Estimates from a network trained on simulations for real and hypothetical materials.

According to ML-r2SCAN+U shifted to the HSE06 gap, Rb(O2)4F6 (P-1) has a refractive index at 589 nm of 1.78. At the ML-r2SCAN+U shifted to the HSE06 gap level, tetragonal HfYO3 (P4/n, #85) shows a refractive index at 589 nm of 2.69. According to ML-r2SCAN+rVV10 shifted to the HSE06 gap, triclinic C12H12Cl3N2Sb (P-1, #2) has a refractive index at 589 nm of 1.95. At the ML-r2SCAN+U shifted to the HSE06 gap level, Ce4Mn4O11 (Pm) shows a refractive index at 589 nm of 2.42. According to ML-r2SCAN+U shifted to the HSE06 gap, tetragonal Fe2LiSbO6 (I-42d, #122) has a refractive index at 589 nm of 2.12. At the ML-r2SCAN+rVV10 shifted to the HSE06 gap level, monoclinic BaS2F10 (C2/c, #15) shows a refractive index at 589 nm of 1.59. At the ML-r2SCAN+rVV10 shifted to the HSE06 gap level, orthorhombic UInZnSe3 (Cmcm, #63) shows a refractive index at 589 nm of 3.12. At the ML-r2SCAN+rVV10 shifted to the HSE06 gap level, C8H8Na2N4O5S (P-1) shows a refractive index at 589 nm of 1.84. At the ML-r2SCAN+rVV10 shifted to the HSE06 gap level, Tl2CaMgBr6 (R-3) shows a refractive index at 589 nm of 2.03. At the ML-r2SCAN+rVV10 shifted to the HSE06 gap level, BiAsTe3 (R3m) shows a refractive index at 589 nm of 5.97. At the ML-r2SCAN+rVV10 shifted to the HSE06 gap level, monoclinic KCs3Sb2O5 (Cm, #8) shows a refractive index at 589 nm of 1.89. At the ML-r2SCAN shifted to the HSE06 gap level, orthorhombic U2O5H2 (Cmmm, #65) shows a refractive index at 589 nm of 2.13. At the ML-r2SCAN+rVV10 shifted to the HSE06 gap level, trigonal CeKCsCl6 (P-31c, #163) shows a refractive index at 589 nm of 1.68. At the ML-r2SCAN+rVV10 shifted to the HSE06 gap level, Rb6NbVTe4S4 (Fmm2) shows a refractive index at 589 nm of 2.69. At the ML-r2SCAN shifted to the HSE06 gap level, PbAl2O4 (Pna21) shows a refractive index at 589 nm of 1.90. At the ML-r2SCAN+rVV10 shifted to the HSE06 gap level, tetragonal ordered ZnSi0.5Sn0.5Ag2S4 (I-42m, #121) shows a refractive index at 589 nm of 2.66.